Surrogate-model predictions

formula & space group & case & theory & remark & result \\
\hline
theta-Al2O3 & - & K_i defect and substitutional P on the O site side by side & ML-HSE06 & shallow levels aren't counted & +4/+2 level below the conduction band minimum 5.73 eV \\
monoclinic HfO2 & P21/c & 1NN complex of the Sn-on-Hf substitution with Ag substituting for Hf & estimated HSE06 & shallow levels aren't counted & ε(+1/0) measured down from the conduction band edge 5.22 eV \\